Surrogate-model predictions

ML-predicted HSE06 predicts that Cd on Zr's site next to Mg on Zr's site in monoclinic ZrO2 has an energy gain upon Cd_Zr(-2) + Mg_Zr(0) → Cd_Zr–Mg_Zr(-2) of 0.77 eV.

ML-estimated HSE06 predicts that Zn on Si's site next to Zn on Si's site in 4H-SiC has a binding energy associated with Zn_Si(-2) + Zn_Si(-2) → Zn_Si–Zn_Si(-4) of -1.93 eV.

ML-estimated HSE06 predicts that a single P atom replacing Ga immediately neighbouring substitutional Fe on the In site in InGaZnO4 (P2/m) (an ordered alloy) has a binding energy for E_F pinned at mid-gap of 0.02 eV.

ML-predicted HSE06 predicts that Sc substituting for Hf beside La replacing a Hf atom in Hf0.5Zr0.5O2 in hafnia's polar orthorhombic form, with Hf and Zr in alternate (001) planes has an energy released by the reaction La_Hf(+1) + Sc_Hf(0) → La_Hf–Sc_Hf(+1) of 1.07 eV.

estimated HSE06 predicts that the Lu_Hf substitutional defect next to the Sr-on-Hf substitution in polar orthorhombic HfO2 has a binding energy of the neutral pair of 0.54 eV.

estimated HSE06 gives Ge on Ga's site next to interstitial Ga in α-GaN a binding energy associated with Ge_Ga(+1) + Ga_i(+1) + 2 e⁻ → Ge_Ga–Ga_i(0) of 0.37 eV.

ML-estimated HSE06 gives a nearest-neighbor pair of interstitial Co and P in place of one Si atom in silicon a binding energy associated with P_Si(+1) + Co_i(0) → P_Si–Co_i(+1) of -0.05 eV.

surrogate hybrid DFT (HSE06) predicts that Mn on Al's site next to interstitial vanadium (V, which isn't a vacancy) in wurtzite AlN (P63mc) has an E_bind (energy released on pairing) for Mn(Al)× + vanadium(i)•• -> (Mn(Al)-vanadium(i))•• of 1.59 eV.

ML-predicted HSE06 predicts that the first-neighbour pair formed by Sc on the Ga sublattice and one Sn atom in place of a host Ga atom in β-Ga2O3 (C2/m) has a binding energy in the neutral charge state of 0 eV.

ML-estimated HSE06 predicts that a nearest-neighbor pair of a C_i interstitial and zirconium replacing a tin atom in rutile SnO2 (P42/mnm) has a binding energy (positive if they attract) (between neutral defects) of 0.49 eV.

ML-HSE06 predicts that Se on the O site paired with an Y_Al substitution in alpha-Al2O3 has an association energy for Se_O(+3) + Y_Al(+1) → Se_O–Y_Al(+4) of 0.77 eV.

surrogate HSE06 gives Ca on B's site next to interstitial Fe in BN (F-43m) a binding energy associated with Ca_B(-1) + Fe_i(+1) → Ca_B–Fe_i(0) of 1.46 eV.

ML-estimated HSE06 predicts that the Li_Si substitutional defect as a nearest neighbour of Te at a site normally held by N in β-Si3N4 has an association energy for Li_Si(0) + Te_N(+1) → Li_Si–Te_N(+1) of 4.49 eV.

ML-HSE06 gives Sc replacing a Ga atom paired with an In_i interstitial in In0.5Ga0.5As, with In and Ga in alternate (001) planes (the real alloy is mostly random) a binding energy in the neutral charge state of 0.3 eV.

estimated HSE06 gives scandium at an indium site beside a silver atom occupying an indium site in cubic In2O3 a E_B (neutral) of 0.21 eV.

ML-estimated HSE06 predicts that a complex of Cl substituting for O and Hf on the Ge site in quartz-type GeO2 has a binding energy (positive if they attract) (Fermi level at the host's own trapped hole's level) of 0.04 eV.

surrogate HSE06 gives a complex of an As_Si substitution and substitutional Ba on the Si sublattice in α-quartz SiO2 a binding energy (attraction positive) for As_Si(0) + Ba_Si(-2) → As_Si–Ba_Si(-2) of 0.69 eV.

ML-estimated HSE06 predicts that F at an interstitial site adjacent to a single F interstitial in diamond has a binding energy (positive if they attract) (F_i(-1) + F_i(-1) + h⁺ → F_i–F_i(-1)) of 0.4 eV.

ML-HSE06 gives Si on Ti's site next to Y on Sr's site in tetragonal SrTiO3 a neutral complex dissociation energy of -0.11 eV.